These calculated values have been blurred a little, so none is exact

α-quartz SiO2 (P3221), Al on Si's site next to Zr on Si's site
functional: approximate DFT-HSE06
remark: the host may rearrange around Al_Si–Zr_Si(+1)
charge-state transition level (+/0) referenced to the VBM: 0.01 eV